Estimates, from a fitted model

# room-temperature ML-estimated band gap for Cs4Hf3Te14
value = '1.41 eV'

# room-temperature ML-estimated band gap for KAg2AsO3.08S0.92
value = '2.65 eV'

# room-temperature ML-estimated band gap for PbIn6S9.5Se0.5
value = '2.05 eV'

# room-temperature ML-estimated band gap for NdCu2NbS6
value = '1.79 eV'

# room-temperature ML-estimated band gap for Fe0.17HfSe1.6S0.4
value = '0.50 eV'

# room-temperature ML-estimated band gap for RbLaSe1.2S0.8
value = '3.29 eV'

# room-temperature ML-estimated band gap for Bi1.5Sb0.5Te1.09Se1.91
value = '0.27 eV'

# room-temperature ML-estimated band gap for Rb2Pr2Nb6Se4O27
value = '3.11 eV'

# room-temperature ML-estimated band gap for Co2.61Al0.39O4
value = '0.07 eV'